ZrOs2/GaAs(001) stack by ML-r²SCAN with HSE06 band edges (remark: this method failed a lab check) → electron barrier 0.50 eV
Cr5B3 (I4/mcm), (001) surface by ML-BEEF-vdW, on RPBE's structures → adsorption energy of OH by BEEF-vdW -1.63 eV
PdCs4As2S8 (P-1), vacant Cs site, at the allowed chemical potentials that minimize its formation energy by ML-r²SCAN+rVV10 with HSE06 band edges (remark: further charges may be stable) → formation energy with Fermi level in mid gap 0.61 eV
FeBaIO6 (P312) by ML-DFT-r2SCAN → electron effective mass 2.73 electron masses
Mo, dilute solid solution of aluminum by ML-DFT-r2SCAN → heat of solution from its element -0.65 eV
Ta8B3C5 (I41/a) by ML-DFT-r2SCAN → bulk modulus 307 GPa
ZnTe/AlAs0.4375Sb0.5625 interface, pseudomorphic on In0.375Ga0.625As(110) by ML-HSE06 + SOC (remark: this method failed a lab check) → hole barrier from the first layer into the second -0.05 eV
Sr2CaP2 (Ibam), O on P's site by ML-r²SCAN+rVV10 with HSE06 band edges (remark: further charges may be stable) → transition level above valence band (0/-1) 1.62 eV
AlGeAsO6 (Pmn21), interstitial H by an ML model of the study of a defect (r²SCAN, against HSE06's band edges) (remark: further charges may be stable) → defect's formation energy in mid-gap, under the growth that favours it 0.48 eV
Ta4Sc5GeN13 (C2/m) by ML-DFT-r2SCAN → estimated band gap 0.67 eV
AgCu4Ti3Ge8 (P-421m), paired Cu-on-Ge and Ge-on-Cu antisites, charge: 0 by ML-DFT-r2SCAN → energy to exchange two nearby atoms 0.61 eV
BaPbO3 (Pm-3m), F on O's site by ML-r²SCAN with HSE06 band edges (remark: further charges may be stable) → transition level above valence band (+1/0) 0.79 eV
Ba2Te (C2/m), (001) slab by ML-r²SCAN+D4 → surface energy 0.34 J/m²
POClSn2 (Pnma) by ML-evGW0 → estimated band gap 2.33 eV
NbS2 contact to 1L SnO by ML-r²SCAN+rVV10 → unrelaxed work of separation 0.30 J/m²
ordered HfGe0.75Si0.25 (P21/m), paired Ge-on-Si and Si-on-Ge antisites, charge: 0 by ML-DFT-r2SCAN → energy to exchange two nearby atoms 0.03 eV